- Na(110) on LiTaO3(10−10) (lithium niobate structure): ML-r2SCAN+rVV10 with HSE06 band edges electron barrier 0.36 eV
- orthorhombic RaCe2PdO5 (Immm, orthorhombic): ML-r2SCAN+U mean electron effective mass 14.2 m_e
- triclinic DyO2 (P-1, triclinic): ML-r2SCAN meta-GGA (remark: without LO-TO splitting) highest zone-center phonon frequency 956 cm-1
- In0.6875Al0.3125As0.125Sb0.875/In0.6875Al0.3125As0.75Sb0.25 on In0.375Al0.625Sb(110): ML-HSE06 with spin–orbit coupling (remark: this method failed a lab check) hole barrier from the first layer into the second 0.25 eV
- monoclinic Cs2Rb3Al2Ga3S10 (Cm, monoclinic): ML-r2SCAN and r2SCAN+rVV10 electronic permittivity 3.61
- ZrNiPt (Pnma): ML-r2SCAN, quasi-harmonic to first order mean linear thermal expansion at 300 K by r2SCAN 9.9 10⁻⁶/K
- monoclinic zinc orthotellurate (P21/c, monoclinic), Zn vacancy hopping, ion charge: 2, path: the easiest: ML-HSE06 on a learned potential's paths migration barrier 0.96 eV
- Ge0.96875Si0.03125/Ge0.53125Si0.46875 heterojunction, strained to Ge (001): ML-HSE06 with spin–orbit coupling (remark: this method failed a lab check) electron barrier from the first layer into the second -0.32 eV
- amorphous Si58Al21Ni11Lu10 oxynitride with 48% N: ML-r2SCAN+rVV10 (remark: a learned potential made the glass) formation energy -2.07 eV/atom
- monoclinic Rb3LiTc2O6 (C2/m, monoclinic): ML-r2SCAN meta-GGA hole mass 9.7 m_e
- rhombohedral LiBiO2 (R-3m, rhombohedral): ML-HSE06+D3 predicted band gap 1.98 eV
- tetragonal thallium (I41/amd, tetragonal), isolated Bi solute atom: ML-r2SCAN meta-GGA heat of solution from its element 0.12 eV
- Y3Bi9Se12S4 (I-42m): ML-r2SCAN meta-GGA formation energy -0.84 eV/atom
- tetragonal LaCo2S2 (I4/mmm, tetragonal): ML-r2SCAN meta-GGA (remark: without LO-TO splitting) highest zone-center phonon frequency 334 cm-1
- rhombohedral Ge4As2Te7(0001)/tetragonal SrTiN2(001) interface: ML-r2SCAN+rVV10 (remark: this method failed a lab check) work of separation 0.47 J/m²
- rhombohedral Sc3B4S (R-3m, rhombohedral): ML-r2SCAN meta-GGA plasma frequency 3.74 eV
- molybdenum, isolated W solute atom: ML-r2SCAN meta-GGA heat of solution from its element -0.18 eV
- hexagonal Fe8Co2Pt3Rh3 (P-6, hexagonal): ML-r2SCAN meta-GGA bulk modulus 204 GPa
- Li31MnO8SeCl15 (P2): ML-r2SCAN meta-GGA formation energy -1.97 eV/atom
- Pt4H4N8O2 (P21/c): ML-r2SCAN+rVV10 hole mass 1.06 m_e
- monoclinic RbScV2O7 (C2/c, monoclinic): ML-r2SCAN meta-GGA (remark: without LO-TO splitting) highest zone-center phonon frequency 997 cm-1
- Ag3Sn on ZnS(110): ML-r2SCAN meta-GGA interface energy 0.75 J/m²
- AlZr on amorphous HfSiO4 with 4.5 O/nm² between them: ML-r2SCAN meta-GGA (remark: a learned potential made the glass; this method failed a lab check) effective work function 3.94 eV
- orthorhombic K2BrClF8 (Immm, orthorhombic): ML-HSE06 hybrid DFT predicted band gap 4.85 eV
- CaScNi2Si4 (Amm2): ML-r2SCAN meta-GGA plasma frequency 4.77 eV
- monolayer GeSe on Co(10-10): ML-r2SCAN+rVV10 with HSE06 band edges (remark: this method failed a lab check) electron barrier 0.82 eV
- Ba2Ge2Se5 (Pnma): ML-r2SCAN+rVV10 mean electron effective mass 0.68 m_e
- BaTi4MoP2Os3Ru2 (P4mm): ML-r2SCAN meta-GGA phonon-limited resistivity at 300 K 29.7 μΩ cm
- Ca7Zn4InAu4 (Cmm2): ML-r2SCAN meta-GGA predicted band gap 0.00 eV
- interface between Ni(001) and MgGa2O4(001) (spinel type): ML-r2SCAN+rVV10 with HSE06 band edges electron barrier 1.57 eV
- amorphous As0.4Sb0.24Te0.09Se0.27: an ML model of a learned potential density 5.09 g/cm³
- Sc2Ti12Nb5Al3N10 (P2/m): ML-r2SCAN meta-GGA formation energy -1.37 eV/atom